Estimates, from a fitted model

# ML-estimated thermal conductivity κ [W/(cm K)]; ML-estimated formation energy [eV/atom]; ML-estimated volume per atom [Å³]; ML-estimated compression modulus [GPa]
LiY₀.₉₇Er₀.₀₃F₄ = 0.053 -4.06 11.95 80
Na₂Sn(SbSe₃)₂ = 0.0063 -0.58 27.7 25
Ta₅Se₄ [I4/m, no. 87] = 0.052 -0.67 19.09 110
SrAl2Si0.2C1.8 = 0.102 -0.36 14.57 120
BaCl₂O₂ = 0.0117 -1.50 21.3 29
Ba₂SrSb₂ [Cmc2₁, no. 36] = 0.0109 -1.16 42.4 27
Cu₃NbS₃.₇₈Se₀.₂₂ [P4̄3m, no. 215] = 0.0348 -0.71 20.3 44
Li₃Y₂Br₉ = 0.0076 -2.02 27.7 18
Ca0.9Mg0.1CO3 = 0.0243 -2.50 11.62 76
Cd₉Ge₃As₆P₄ = 0.0177 -0.16 23.6 63
K₄CoCl₆ = 0.0113 -1.92 27.8 19
Ca₂S₅P₄H₂O₁₈ = 0.0186 -2.01 13.82 39
Rb3BrCl2 = 0.0195 -2.17 37.3 16
YPdSn [F4̄3m, no. 216] = 0.144 -0.97 21.7 100
Zn₀.₈Be₀.₂Se = 0.050 -0.88 21.4 71
Ce₃Bi₄Sb₃S₆O₉ = 0.0104 -1.76 18.91 69
BaY2O4 [Pnma] = 0.0274 -3.68 15.61 120
LiCl₀.₉₉S₀.₀₁ = 0.0342 -2.11 17.11 34
ZnSiAs₁.₇Sb₀.₃ = 0.070 -0.23 22.2 74
NaGaSi3O8 = 0.0236 -2.90 12.93 59
KScTe₂ = 0.0191 -1.44 32.0 32
NaSrBe₂B₂O₆F = 0.0220 -3.01 10.49 80
CaSiP₂ = 0.077 -0.83 21.2 65
Ag₃NbO₃.₇₉Se₀.₂₁ = 0.0067 -1.34 14.79 79